Neural-network predictions for known or invented materials (not calculations):

| compound | functional | remark | E_form [eV per atom] |
|---|---|---|---|
| a-La–Ti–Ca–O (19.1 at.% La, 15.7 at.% Ti, 2.6 at.% Ca and 62.6 at.% O) | ML-r²SCAN+rVV10 | a learned potential made the glass | -3.60 |